Machine-learning estimates

Formula & Symmetry & System & Theory & γ$_{surf}$ [J/m²] \\
\hline
radium yttrium plutonium oxide Ra$_{2}$YPuO$_{6}$ & Fm$\bar{3}$m, No. 225 & (311) surface & ML-DFT (r2SCAN) & 1.15 \\
silver silicide Ag$_{5}$Si$_{3}$ & Amm2, No. 38 & (100) surface & ML-DFT (r2SCAN) & 0.70 \\
Tl8H4SeS & P-1 & (1-11) surface & ML-r2SCAN+rVV10 & 0.27 \\
Nd2MgU2Co6 & Ama2 & (140) surface & ML-DFT (r2SCAN) & 1.31 \\
copper gold fluoride CuAuF$_{5}$ & P$\bar{1}$, No. 2 & (010) surface & ML-DFT (r2SCAN) & 0.22 \\
yttrium platinum sulfide Y$_{4}$PtS$_{3}$ & Cmmm, No. 65 & (151) surface & ML-DFT (PBEsol) & 0.84 \\
La13Sc3 & Amm2 & (011) surface & ML-DFT (r2SCAN) & 0.80 \\
palladium gold mercury antimonide Pd$_{5}$Au$_{2}$Hg$_{2}$Sb & Cmmm, No. 65 & (010) surface & ML-DFT (PBEsol) & 0.75 \\
Sr-Pt-In compound SrPtIn$_{4}$ & Cmcm, No. 63 & (151) surface & ML-r2SCAN+rVV10 & 0.94 \\
CdGaBO$_{4}$ (01$\bar{1}$2) & R3, No. 146 & - & ML-DFT (r2SCAN) & 0.97 \\
BP$_{3}$O$_{6}$N$_{2}$ ($\bar{1}$11) & P1, No. 1 & - & ML-DFT (r2SCAN) & 1.16 \\
tantalum palladium telluride TaPd$_{5}$Te & P4/mmm, No. 123 & (103) surface & ML-DFT (LDA) & 1.20 \\
Ru-Hf-Sn compound Ru$_{2}$HfSn & P4/mmm, No. 123 & (001) surface & ML-DFT (r2SCAN) & 2.23 \\
CaLa$_{2}$GeN (001) & P4/mmm, No. 123 & - & ML-DFT (r2SCAN) & 0.81 \\
Mn$_{3}$Ge$_{6}$Te$_{4}$Se$_{8}$ (10$\bar{1}$1) & R$\bar{3}$m, No. 166 & - & ML-DFT (r2SCAN) & 0.30 \\
BaSrLuFeO$_{6}$ (11$\bar{1}$) & Pc, No. 7 & - & ML-r2SCAN+rVV10 & 1.33 \\